Approximate values from a learned model for real and hypothetical materials (not simulated directly)

With ML-r²SCAN, we obtain for BiO4V [I41/amd] (remark: without LO-TO splitting) a maximum zone-center phonon frequency (no LO-TO splitting) of 890 cm-1. With ML-r2SCAN+rVV10, we obtain for GeLi2S4Zn [Pc] an isotopically pure average lattice thermal conductivity at room temperature (r2SCAN, BTE) of 8 W/(m·K).